At the ML-r²SCAN level, Ce3AgCS7 (space group P63) (at 300 K) shows a frequency at 90% cumulative lattice thermal conductivity of 86 cm-1.

According to ML-r²SCAN, NbCaO2N (space group Pmc21) (absolute temperature 300 K) has a frequency at 90% cumulative lattice thermal conductivity of 351 cm-1.

At the ML-r2SCAN+rVV10 level, ordered Zn0.5Mg0.5Te (space group Pnma) (absolute temperature 300 K) shows a frequency at 90% cumulative lattice thermal conductivity of 71.8 cm-1.

At the ML-r²SCAN level, Au6Fe2SnS8 (space group C2/c) (at 300 K) shows a frequency at 90% cumulative lattice thermal conductivity of 79 cm-1.

According to ML-r²SCAN, Y6Zn4O12Se (space group I-43m) (absolute temperature 300 K) has a frequency at 90% cumulative lattice thermal conductivity of 153 cm-1.

At the ML-r²SCAN level, CoNaS2 (space group R-3m) (absolute temperature 300 K) shows a frequency at 90% cumulative lattice thermal conductivity of 225 cm-1.

At the ML-r²SCAN level, Ga2SiO5 (space group Pnnm) (absolute temperature 300 K) shows a frequency at 90% cumulative lattice thermal conductivity of 224 cm-1.

At the ML-r2SCAN+U level, NiCdAgF6 (space group C2/c) (absolute temperature 300 K) shows a frequency at 90% cumulative lattice thermal conductivity of 143 cm-1.

At the ML-r²SCAN level, Ga2MgSe3S (space group P1) (absolute temperature 300 K) shows a frequency at 90% cumulative lattice thermal conductivity of 79 cm-1.

According to ML-r2SCAN+U, TiRaO3 (space group R-3) (absolute temperature 300 K) has a frequency at 90% cumulative lattice thermal conductivity of 326 cm-1.

At the ML-r²SCAN level, AlLiCs2H6 (space group R-3m) (absolute temperature 300 K) shows a frequency at 90% cumulative lattice thermal conductivity of 82 cm-1.

According to ML-r2SCAN+U, Fe2BiO4 (space group Imma) (absolute temperature 300 K) has a frequency at 90% cumulative lattice thermal conductivity of 170 cm-1.

At the ML-r2SCAN+rVV10 level, In2SrBa2P4 (space group C2/m) (absolute temperature 300 K) shows a frequency at 90% cumulative lattice thermal conductivity of 106 cm-1.

At the ML-r2SCAN+U level, BaNi(SeO4)2 (space group R-3) (at 300 K) shows a frequency at 90% cumulative lattice thermal conductivity of 162 cm-1.

According to ML-r²SCAN, PdLa2CaO6 (space group P21/c) (absolute temperature 300 K) has a frequency at 90% cumulative lattice thermal conductivity of 158 cm-1.

According to ML-r2SCAN+rVV10, Al2MgSe2S2 (space group R-3m) (absolute temperature 300 K) has a frequency at 90% cumulative lattice thermal conductivity of 133 cm-1.

At the ML-r²SCAN level, SnZnF6 (space group P-1) (absolute temperature 300 K) shows a frequency at 90% cumulative lattice thermal conductivity of 172 cm-1.

According to ML-r²SCAN, ordered Hg0.8Mg0.2S (space group I-4) (absolute temperature 300 K) has a frequency at 90% cumulative lattice thermal conductivity of 108 cm-1.

According to ML-r²SCAN, AlGaCa3Se6 (space group P63mc) (absolute temperature 300 K) has a frequency at 90% cumulative lattice thermal conductivity of 127 cm-1.

According to ML-r²SCAN, W3Lu2Ba6O18 (space group R-3m) (absolute temperature 300 K) has a frequency at 90% cumulative lattice thermal conductivity of 235 cm-1.

At the ML-r²SCAN level, Tm4SnO8 (space group C2/m) (at 300 K) shows a frequency at 90% cumulative lattice thermal conductivity of 154 cm-1.

At the ML-r²SCAN level, AgLa3O5 (space group I4132) (absolute temperature 300 K) shows a frequency at 90% cumulative lattice thermal conductivity of 143 cm-1.

At the ML-r²SCAN level, TaNbAlGaO8 (space group I41md) (at 300 K) shows a frequency at 90% cumulative lattice thermal conductivity of 252 cm-1.

At the ML-r2SCAN+rVV10 level, Sn4AgInSrSe4S3 (space group P-1) (absolute temperature 300 K) shows a frequency at 90% cumulative lattice thermal conductivity of 100 cm-1.

At the ML-r²SCAN level, Cu2HgO3 (space group Cmmm) (absolute temperature 300 K) shows a frequency at 90% cumulative lattice thermal conductivity of 253 cm-1.

According to ML-r2SCAN+rVV10, ordered Mg0.5Cd0.5O (space group R3m) (absolute temperature 300 K) has a frequency at 90% cumulative lattice thermal conductivity of 196 cm-1.

At the ML-r²SCAN level, W2V3Cr3Li4O16 (space group P1) (absolute temperature 300 K) shows a frequency at 90% cumulative lattice thermal conductivity of 141 cm-1.

According to ML-r2SCAN+U, Mg3Ni2Sb4S12 (space group Pm) (at 300 K) has a frequency at 90% cumulative lattice thermal conductivity of 103 cm-1.

At the ML-r2SCAN+U level, Ni2AgP3O10 (space group P21/m) (absolute temperature 300 K) shows a frequency at 90% cumulative lattice thermal conductivity of 272 cm-1.

At the ML-r2SCAN+rVV10 level, BaSe (space group F-43m) (at 300 K) shows a frequency at 90% cumulative lattice thermal conductivity of 79 cm-1.

At the ML-r2SCAN+rVV10 level, ordered Hg0.5Zn0.5Te (space group P-4m2) (absolute temperature 300 K) shows a frequency at 90% cumulative lattice thermal conductivity of 79 cm-1.

According to ML-r²SCAN, Cu8Ta4Y6O27 (space group P21/c) (absolute temperature 300 K) has a frequency at 90% cumulative lattice thermal conductivity of 161 cm-1.